Estimates, from a fitted model

# ML-estimated refraction index; ML-estimated linear expansion coefficient [10⁻⁶/K]
RbBrF2: 1.54 43.8
Sr3Ga2Ge3O12: 1.80 8.0
Ba3Fe2H12O12: 1.75 18.3
MgEr2CuO5: 2.02 8.6
K3GaAs2: 2.69 28.1
MgH4Pb2(BrO2)2: 1.95 19.5